According to ML-r²SCAN with HSE06 band edges, Ta3Sn deposited on Ge(110) (remark: this method failed a lab check) has an n-type Schottky barrier of 0.54 eV. According to ML-r²SCAN with HSE06 band edges, HfGa3 on CdSe(0001) (remark: this method failed a lab check) has an n-type Schottky barrier of -0.39 eV. According to ML-r²SCAN with HSE06 band edges, Ni3B on Ge(111) (remark: this method failed a lab check) has an n-type Schottky barrier of 0.62 eV. According to ML-r²SCAN with HSE06 band edges, Ti2Ga3 on AlGaN2(10-10) (remark: this method failed a lab check) has an n-type Schottky barrier of 1.48 eV. According to ML-r²SCAN with HSE06 band edges, ScSi deposited on H-terminated diamond(100) (remark: this method failed a lab check) has an n-type Schottky barrier of 4.36 eV. According to ML-r²SCAN with HSE06 band edges, Sc3In on AlN(0001) (remark: this method failed a lab check) has an n-type Schottky barrier of 2.78 eV. At the ML-r²SCAN with HSE06 band edges level, Pd2Ga deposited on SiGe(100) (remark: this method failed a lab check) shows an n-type Schottky barrier of 0.75 eV. According to ML-r²SCAN with HSE06 band edges, La2Sn5 on ZnSe(001) (remark: this method failed a lab check) has an n-type Schottky barrier of 0.54 eV. At the ML-r²SCAN with HSE06 band edges level, VPd3 deposited on AlGaSb2(110) (remark: this method failed a lab check) shows an n-type Schottky barrier of 0.50 eV. At the ML-r²SCAN with HSE06 band edges level, Ni2P deposited on GaN(10-10) (remark: this method failed a lab check) shows an n-type Schottky barrier of 0.93 eV. According to ML-r²SCAN with HSE06 band edges, Ta deposited on 3C-SiC(110) (remark: this method failed a lab check) has an n-type Schottky barrier of 0.33 eV. According to ML-r²SCAN with HSE06 band edges, Yb3Si5 deposited on diamond(111) (remark: this method failed a lab check) has an n-type Schottky barrier of 4.25 eV. At the ML-r²SCAN with HSE06 band edges level, PtSn deposited on Si(110) (remark: this method failed a lab check) shows an n-type Schottky barrier of 0.69 eV. At the ML-r²SCAN with HSE06 band edges level, ZrSi on O-terminated diamond(111) (remark: this method failed a lab check) shows an n-type Schottky barrier of 3.48 eV. At the ML-r²SCAN with HSE06 band edges level, LaNi3 deposited on InAs(100) (remark: this method failed a lab check) shows an n-type Schottky barrier of -0.73 eV. At the ML-r²SCAN with HSE06 band edges level, Ti3Ir deposited on 3C-SiC(100) (remark: this method failed a lab check) shows an n-type Schottky barrier of 0.22 eV. At the ML-r²SCAN with HSE06 band edges level, TaS2 deposited on diamond(110) (remark: this method failed a lab check) shows an n-type Schottky barrier of 3.64 eV. According to ML-r²SCAN with HSE06 band edges, Ni2In deposited on 3C-SiC(100) (remark: this method failed a lab check) has an n-type Schottky barrier of 0.70 eV. According to ML-r²SCAN with HSE06 band edges, ErPt2 on Si(111), with segregated Mg (remark: this method failed a lab check; 4f levels left out) has an n-type Schottky barrier of 0.61 eV. According to ML-r²SCAN with HSE06 band edges, Ti3Ga deposited on InP(100) (remark: this method failed a lab check) has an n-type Schottky barrier of 0.30 eV. At the ML-r²SCAN with HSE06 band edges level, Zr2Ag on AlGaN2(000-1) (remark: this method failed a lab check) shows an n-type Schottky barrier of 1.14 eV. According to ML-r²SCAN with HSE06 band edges, Sc3FeC4 deposited on InAs(100) (remark: this method failed a lab check) has an n-type Schottky barrier of -0.59 eV. According to ML-r²SCAN with HSE06 band edges, ScCu deposited on AlN(10-10) (remark: this method failed a lab check) has an n-type Schottky barrier of 2.48 eV. According to ML-r²SCAN with HSE06 band edges, Re2P on Si(110) (remark: this method failed a lab check) has an n-type Schottky barrier of 0.50 eV. According to ML-r²SCAN with HSE06 band edges, RhBi2 on F-terminated diamond(001) (remark: this method failed a lab check) has an n-type Schottky barrier of 1.22 eV. According to ML-r²SCAN with HSE06 band edges, Fe2CuGe2 on GaN(0001) (remark: this method failed a lab check) has an n-type Schottky barrier of 0.98 eV. According to ML-r²SCAN with HSE06 band edges, NbN deposited on Ge(111) (remark: this method failed a lab check) has an n-type Schottky barrier of 0.68 eV. According to ML-r²SCAN with HSE06 band edges, TiAl2 deposited on Cd2SeTe(110) (remark: this method failed a lab check) has an n-type Schottky barrier of -0.27 eV. At the ML-r²SCAN with HSE06 band edges level, YH2 deposited on GaN(000-1) (remark: this method failed a lab check) shows an n-type Schottky barrier of 0.60 eV. According to ML-r²SCAN with HSE06 band edges, Hf3Ge2 deposited on AlGaN2(10-10) (remark: this method failed a lab check) has an n-type Schottky barrier of 1.42 eV. According to ML-r²SCAN with HSE06 band edges, Hf2Ga3 deposited on 3C-SiC(110) (remark: this method failed a lab check) has an n-type Schottky barrier of 0.56 eV. At the ML-r²SCAN with HSE06 band edges level, Ni2In deposited on BeTe(001) (remark: this method failed a lab check) shows an n-type Schottky barrier of 1.83 eV.